Surrogate-model predictions

crystal; space group; case; theory; remark; result
wurtzite GaN; -; interstitial Cl atom and Y occupying one Ga site on neighbouring sites; estimated HSE06; shallow levels aren't counted; (+1/0) level measured from the valence band maximum 2.3 eV
alpha-quartz SiO2; -; N_O substitution beside Al replacing a Si atom; ML-HSE06; -; association energy for Al_Si(+1) + N_O(+1) + h⁺ → Al_Si–N_O(+3) 3.19 eV
diamond cubic Si; Fd-3m; first-neighbour pair formed by an interstitial Cu atom and an interstitial Cu atom; ML-predicted HSE06; shallow levels aren't counted; position of the +1/0 level above the VBM 0.67 eV
monoclinic ZrO2; P21/c; Ba_Zr-Ga_Zr pair; ML-predicted HSE06; shallow levels aren't counted; thermodynamic charge transition level (-1/-3) from the valence band 2.21 eV